{"compound": "melt-quenched amorphous Si0.36K0.36P0.28O1.6", "method": "ML-r²SCAN with HSE06's shift", "remark": "a learned potential made the glass; this method failed a lab check", "predicted Tauc gap [eV]": 6.60}
{"compound": "melt-quenched amorphous Sc0.67Ge0.33O1.665", "method": "ML-hybrid DFT (HSE06)", "remark": "a learned potential made the glass", "predicted gap with tail states [eV]": 4.99}